Properties predicted by machine learning (not simulated directly):

Q: What does ML-DFT-r2SCAN give for GdCu<sub>2</sub>Zn (Fm-3m, no. 225)?
A: The unscreened Drude plasma frequency ħω_p is 4.92 eV.

Q: What does ML-DFT-r2SCAN give for LaY<sub>6</sub>In<sub>6</sub>GeF<sub>4</sub> (P-62m, no. 189)?
A: The unscreened Drude plasma frequency ħω_p is 2.46 eV.

Q: What does ML-DFT-r2SCAN give for NdGa2As2 (P4/nmm)?
A: The unscreened Drude plasma frequency ħω_p is 4.62 eV.

Q: What does ML-DFT-r2SCAN give for Mg<sub>2</sub>Ag<sub>3</sub>Au<sub>3</sub> (Pmmm, no. 47)?
A: The unscreened Drude plasma frequency ħω_p is 7.90 eV.

Q: What does ML-DFT-r2SCAN give for Ba<sub>2</sub>Ni<sub>2</sub>Sb<sub>3</sub>PdPt<sub>2</sub> (P3m1, no. 156)?
A: The unscreened Drude plasma frequency ħω_p is 3.90 eV.

Q: What does ML-DFT-r2SCAN give for Hf3CuZn12 (P4/mmm)?
A: The unscreened Drude plasma frequency ħω_p is 4.76 eV.

Q: What does ML-DFT-r2SCAN give for GdV<sub>12</sub> (Imm2, no. 44)?
A: The unscreened Drude plasma frequency ħω_p is 2.22 eV.

Q: What does ML-DFT-r2SCAN give for Ca3AuGa3 (C2/m)?
A: The unscreened Drude plasma frequency ħω_p is 3.27 eV.

Q: What does ML-DFT-r2SCAN give for Zn<sub>5</sub>Au<sub>3</sub>Sn (P6<sub>3</sub>/mcm, no. 193)?
A: The unscreened Drude plasma frequency ħω_p is 6.28 eV.

Q: What does ML-DFT-r2SCAN give for Pd<sub>3</sub>Au<sub>4</sub>In (Immm, no. 71)?
A: The unscreened Drude plasma frequency ħω_p is 6.07 eV.

Task: estimate the ML-DFT-r2SCAN result for Sn<sub>2</sub>BAs (P6<sub>3</sub>/mmc, no. 194).
Answer: unscreened Drude plasma frequency ħω_p 3.52 eV

Q: What does ML-DFT-r2SCAN give for Ru<sub>3</sub>Ge<sub>7</sub> (Im-3m, no. 229)?
A: The unscreened Drude plasma frequency ħω_p is 2.89 eV.

Q: What does ML-DFT-r2SCAN give for Ca6Ni2Au (Immm)?
A: The unscreened Drude plasma frequency ħω_p is 2.40 eV.

Task: estimate the ML-DFT-r2SCAN result for Ca<sub>3</sub>Li<sub>2</sub>Ge<sub>9</sub> (Imm2, no. 44).
Answer: unscreened Drude plasma frequency ħω_p 4.50 eV

Task: estimate the ML-DFT-r2SCAN result for Ca<sub>2</sub>PdH<sub>6</sub> (I4/mmm, no. 139).
Answer: unscreened Drude plasma frequency ħω_p 4.35 eV

Q: What does ML-DFT-r2SCAN give for Ti<sub>3</sub>In (Immm, no. 71)?
A: The unscreened Drude plasma frequency ħω_p is 2.13 eV.

Q: What does ML-DFT-r2SCAN give for Mg<sub>2</sub>GeBi (P2<sub>1</sub>/m, no. 11)?
A: The unscreened Drude plasma frequency ħω_p is 4.23 eV.

Task: estimate the ML-DFT-r2SCAN result for Sc4ZnPdCu2 (Cm).
Answer: unscreened Drude plasma frequency ħω_p 3.36 eV

Task: estimate the ML-DFT-r2SCAN result for Y<sub>14</sub>CrRh<sub>2</sub>Pb<sub>7</sub> (Fd-3m, no. 227).
Answer: unscreened Drude plasma frequency ħω_p 1.52 eV

Task: estimate the ML-DFT-r2SCAN result for Ta<sub>2</sub>RhLa (Cmmm, no. 65).
Answer: unscreened Drude plasma frequency ħω_p 4.53 eV

Q: What does ML-DFT-r2SCAN give for NbMgIn (P-62m, no. 189)?
A: The unscreened Drude plasma frequency ħω_p is 2.42 eV.

Q: What does ML-DFT-r2SCAN give for SSb<sub>3</sub> (Pmm2, no. 25)?
A: The unscreened Drude plasma frequency ħω_p is 6.37 eV.

Task: estimate the ML-DFT-r2SCAN result for Zr4Cr3Al16 (P4/mmm).
Answer: unscreened Drude plasma frequency ħω_p 2.92 eV

Q: What does ML-DFT-r2SCAN give for Mg6MnFe (Pm-3)?
A: The unscreened Drude plasma frequency ħω_p is 3.23 eV.